We used a machine-learned model to estimate what the named method would give for every value below; these are not calculations or measurements. Some random noise has been added.

The surrogate HSE06 value of the attachment energy (one extra neutral interstitial joining a neutral cluster, positive if bound) for Na at an interstitial site attached to a monovacancy with three Al substituted in its first shell in diamond-cubic germanium is 1.11 eV.
Here the binding energy Eb (energy cost of separating the pair) for neutral pair from neutral constituents for a Mo–Ba defect pair (Mo_i–Ba_Zn) in zinc blende ZnSe is given by surrogate HSE06 as 0.6 eV.
Q: What is the surrogate HSE06 association energy for neutral defects (energy released on pairing) for Bi on S's site next to Se on S's site in 2H-WS2 (P63/mmc)? A: 0.0 eV.
For Pt at an interstitial site attached to a vacancy with four As on neighbouring lattice sites in Si, we find the surrogate HSE06 sequential binding energy (energy with which the preformed neutral cluster holds one further neutral interstitial) to be 2.06 eV.
In surrogate HSE06, the complex binding energy (neutral defects, > 0 is attractive) associated with a F-on-S substitution paired with a Bi-on-S substitution in 2H-MoS2 is 1.1 eV.
Density functional theory with surrogate HSE06 puts the binding energy Eb (> 0 is attractive) for neutral pair from neutral constituents for P on N's site next to interstitial O in BN (F-43m) at 1.6 eV.
The relaxed separation work (lower of the values for leaving the impurity on the film or on the substrate) that surrogate r2SCAN assigns to an interface holding 11.1 atoms/nm² of Cl between gold (111) and niobium carbide (110) (remark: not checked against measurements) is 0.74 J/m².
This section concerns a pair made of chlorine at an interstitial site and gold at an interstitial site in germanium (Ge), whose binding energy of the complex (> 0 is attractive) for neutral defects in surrogate HSE06 is about 1.1 eV.
As for the rhodium (111)/beryllium aluminate (100) interface with 5.2 atoms/nm² of O (remark: not checked against measurements), the separation energy per unit area (after relaxation, impurity kept on the side that minimizes the energy) with surrogate r2SCAN comes out at 0.9 J/m².
